ML-r²SCAN with HSE06 band edges predicts that the InBi/Cd₂SeTe(001) metal-semiconductor junction (remark: this method failed a lab check) has a barrier height Φ_Bn of 0.04 eV.

ML-r²SCAN+rVV10 predicts that a (101̄0) slab of B₃HfBi₅ in P6₃/mcm has a surface energy of 0.31 J/m2.

ML-r²SCAN+rVV10 predicts that amorphous Si₀.₇₂Ca₀.₁₇Y₀.₁₁OxNy (N/(N+O) = 0.73) (remark: a learned potential made the glass) has an E-modulus of 157 GPa.

ML-r²SCAN gives a dilute Sn impurity in niobium in Im3̄m a solution energy relative to the elemental solute of -0.80 eV.

ML-r²SCAN+rVV10 gives LaCu₂(0001)/V₂B₃(111) (remark: this method failed a lab check) a work of interfacial separation of 3.22 J/m2.

ML-r²SCAN predicts that BaPbTi₂O₆ in R3m has a shear elastic modulus of 61 GPa.

ML-HSE gives K₃Fr₅H₈ in R3̄m a predicted energy band gap of 2.89 eV.

ML-r²SCAN predicts that KYTi₂O₆ in C2/c has a direction-averaged phonon thermal conductivity of the isotopically pure crystal at 300 K from the Boltzmann transport equation with r2SCAN of 3.4 W m⁻¹ K⁻¹.